Rough figures, taken from calculations and perturbed at random.

The approximate hybrid DFT (HSE06) value of the E$_b$ for neutral pair from neutral constituents (positive if bound) for a hydrogen–vacancy defect pair (H$_{\mathrm{i}}$–Vac$_{\mathrm{O}}$) in rutile germania (#136) (remark: the atom fills the vacancy) is 0.72 eV.
The E$_b$ for neutral pair from neutral constituents (positive if bound) obtained with approximate hybrid DFT (HSE06) for a hydrogen–sodium defect pair (H$_{\mathrm{i}}$–Na$_{\mathrm{Cu}}$) in cuprite copper(I) oxide is about 0.2 eV.
Q: What is the approximate hybrid DFT (HSE06) impurity-induced band-offset change (Ge minus Si) for substitutional Sn on Ge or Si sites at the Ge/Si(110) interface (1.59×10¹⁴/cm²)? A: -0.01 eV.
Evaluating the band offset VBM(WTeS) − VBM(Mo$_{0.75}$W$_{0.25}$Se$_2$) for the Mo$_x$W$_{1-x}$Se$_2$ (x = 0.75)/WTeS vdW heterojunction (remark: this method failed a lab check: barrier for holes) with approximate r²SCAN+rVV10 with HSE06 band edges gives 0.18 eV.
At the approximate r²SCAN+rVV10 with HSE06 band edges level, the band offset CBM(CaNb$_2$O$_6$) − CBM(CaHCl) for columbite calcium metaniobate (110) on tetragonal calcium hydride chloride (001) is about -0.80 eV.
For the Si$_{0.75}$Ge$_{0.25}$/Si(110) heterointerface (remark: the alloy is an ordered stand-in), approximate DFT (r2SCAN) gives the band offset VBM(Si$_{0.75}$Ge$_{0.25}$) − VBM(Si) as 0.25 eV.
Approximate DFT (r2SCAN) puts the segregation energy E$_{seg}$ from the In$_{0.5}$Al$_{0.5}$P interior for substitutional Zn on the Al, Ga or In site at the In$_{0.5}$Al$_{0.5}$P/In$_{0.5}$Ga$_{0.5}$P(001) heterointerface (1.55×10¹⁴/cm²) at about -0.23 eV.
With exchange and correlation described by approximate DFT (r2SCAN), the metastable (2-/-) double acceptor level above the valence band for calcium incorporated on the hafnium sublattice (Ca$_{\mathrm{Hf}}$) in m-hafnia is about 0.34 eV.
The approximate DFT (r2SCAN) energy barrier for migration within the (0 0 1) plane for N$_{\mathrm{i}}$ diffusion in hexagonal lanthana (charge state +3) is about 0.92 eV.
Entry for a Σ9(221) grain boundary in Cu with C in hole 3: approximate DFT (r2SCAN) ΔE$_{seg}$ per defect = -0.10 eV.
Note that the approximate DFT (r2SCAN) minimum computed energy of the pair at 4.74 Å relative to the pair at its shortest separation (total charge -1) for a magnesium–fluorine defect pair (Mg$_{\mathrm{Hf}}$–F$_{\mathrm{O}}$) in HfZrO$_4$ (HZO) (#7, modeled as an ordered alloy) is 0.61 eV.
Evaluating the E$_b$ for E$_F$ at the VBM (positive if bound) for a vacancy of P next to interstitial H in zinc-blende GaP (F-43m) (remark: v_P–H_i can rearrange into a lower defect; v_P can rearrange into a lower defect) with approximate hybrid DFT (HSE06) gives 0.61 eV.
The approximate hybrid DFT (HSE06) result for the 3D migration barrier of Cu$_{\mathrm{i}}$ diffusion in diamond-cubic germanium (charge state +1) (remark: The lowest form's or the saddle's largest moves, in the smaller cell and then in HSE06, add up to over 0.8 Å, so HSE06's value is less sure) is 0.18 eV.
For a silicon–carbon defect pair (Si$_{\mathrm{Ge}}$–C$_{\mathrm{Ge}}$) in alpha-germanium, the E$_b$ for neutral pair from neutral constituents (positive if bound) at the approximate hybrid DFT (HSE06) level of theory is -0.1 eV.
The predicted p-type SBH for monolayer TiS3 on Sn(100) (remark: this method failed a lab check: a barrier's change between two contacts, against spectra), using approximate r²SCAN+rVV10 with HSE06 band edges, is 1.0 eV.
The short answer is that the approximate r²SCAN+rVV10 with HSE06 band edges band offset VBM(MoO$_3$) − VBM(CaAgP) for orthorhombic molybdenum trioxide (100) on hexagonal CaAgP(10-10) is about -3.3 eV.
